Machine-learning estimates, not calculations

- monoclinic hafnium oxide, sulfur interstitial migration, net charge 0: surrogate r2SCAN meta-GGA migration barrier 1.78 eV
- α-quartz silica (P3<sub>2</sub>21), substitutional arsenic on the silicon site complexed with substitutional phosphorus on the oxygen site: ML-estimated HSE06 hybrid DFT binding energy (positive if they attract) (As_Si(+1) + P_O(+2) → As_Si–P_O(+3)) 0.18 eV
- α-alumina (R-3c), substitutional beryllium on the aluminum site complexed with substitutional yttrium on the aluminum site: ML-HSE06 hybrid DFT binding energy (positive if they attract) (Be_Al(+1) + Y_Al(0) → Be_Al–Y_Al(+1)) 0.7 eV
- cadmium telluride, hafnium interstitial migration, doubly positive: surrogate r2SCAN meta-GGA migration barrier 1.2 eV
- zinc-blende InP (F-43m), Ca on In's site next to Zn on In's site: ML-predicted HSE06 hybrid DFT (remark: shallow levels aren't counted) transition level below conduction band (-1/-2) 1.04 eV
- zincblende zinc sulfide, diffusion of sulfur-site fluorine via sulfur vacancies, singly positive: ML-predicted r2SCAN meta-GGA migration barrier 2.46 eV
- C (Fd-3m), Fe migration by the interstitial mechanism, diamond-cubic, charge +2: estimated r2SCAN meta-GGA migration barrier 2.09 eV
- wurtzite AlN (P63mc), Cl on N's site next to Hf on Al's site: ML-estimated HSE06 hybrid DFT (remark: shallow levels aren't counted) transition level below conduction band (+3/+2) 2.26 eV